Rough figures, taken from calculations and perturbed at random.

Within the approximate HSE06+SOC approximation, the ΔE_c (AlAs0.5P0.5 relative to GaAs0.5P0.5) for the junction between GaAs1−xPx (x = 0.5) and AlAs1−xPx (x = 0.5), strained to GaAs (001) takes the value about -0.66 eV.
The entry for interstitial F in Ge records the approximate HSE06 charge-state transition level (1+/1-) referenced to the VBM as 0.6 eV.
Checked the approximate HSE06 binding energy of the complex (energy released on pairing) for (Lu_Hf-W_Hf)^{1-} from Lu_Hf^{1-} + W_Hf^{0} for Lu on the Hf site adjacent to W on the Hf site in monoclinic HfO2 (P2_1/c, #14) and got 0.35 eV.
[approximate r²SCAN+rVV10 with HSE06 band edges] The ΔE_v (MoSSe relative to WSeTe) for WSeTe/MoSSe bilayer (remark: this method failed a lab check: barrier for holes) is about -0.70 eV.
Based on approximate r²SCAN+rVV10 with HSE06 band edges, the ΔE_c (HfSiO4 relative to MnF2) for the zircon-type HfSiO4 (110)/tetragonal MnF2 (101) heterointerface is estimated at 1.74 eV.
